A fitted model's guesses for possibly hypothetical materials (not first-principles results).

According to ML-r2SCAN, SrCa3Ge2 in Pmc21 has a largest longitudinal d of 6.5 pC/N.
At the ML-r2SCAN level, ZnRh5Bi in P4/mmm shows a cohesive energy of 4.38 eV/atom.
According to ML-r2SCAN, Ba₅Cu₁₆Ga₇Mg₇Sr₂ in #6 has a reflectance (550 nm) of 58.6 %.
At the ML-r2SCAN level, AuHf₂ in #166 shows a volume of 20.6 Å³/atom.